Output of a DFT surrogate for materials that may not exist (not first-principles results)

We ran ML-r²SCAN+U on cubic Fr2KCrF6 [Fm-3m] (T = 300 K) and found that its 90% thermal conductivity accumulation frequency is 116 cm^-1.

When hexagonal Sr3BiN [P6_3/mmc] (T = 300 K) is calculated with ML-r²SCAN+rVV10, the 90% thermal conductivity accumulation frequency is 224 cm^-1.

We ran ML-r²SCAN+U on monoclinic SnW2O4 [C2/m] (T = 300 K) and found that its 90% thermal conductivity accumulation frequency is 213 cm^-1.

We ran ML-r²SCAN+rVV10 on monoclinic AgIrIn2Si2F2 [C2] (T = 300 K) and found that its 90% thermal conductivity accumulation frequency is 144 cm^-1.

We ran ML-r2SCAN on Cd2ZnSeS2 [Cmc21] (at 300 K) and found that its 90% thermal conductivity accumulation frequency is 71.9 cm^-1.

When rhombohedral Zn3ScRhO6 [R3m] (T = 300 K) is calculated with ML-r2SCAN, the 90% thermal conductivity accumulation frequency is 206 cm^-1.

We ran ML-r²SCAN+rVV10 on trigonal In2SSe [P3_1] (T = 300 K) and found that its 90% thermal conductivity accumulation frequency is 63.3 cm^-1.

We ran ML-r²SCAN+rVV10 on tetragonal Sr4BiNO [I4mm] (T = 300 K) and found that its 90% thermal conductivity accumulation frequency is 236 cm^-1.